Properties predicted by machine learning for known or invented materials

With ML-r²SCAN, we obtain for Y5Rh4Ni in P4/mmm a plasma frequency of 4.14 eV.